ML-DFT-r2SCAN predicts that CuNb2Ge2 in I4/mmm has an ε2 at 1.5 eV excluding the intraband (Drude) term of 24.

ML-DFT-r2SCAN predicts that the Ni-Zn compound NiZn8 in #139 has an ε2 at 1.5 eV excluding the intraband (Drude) term of 33.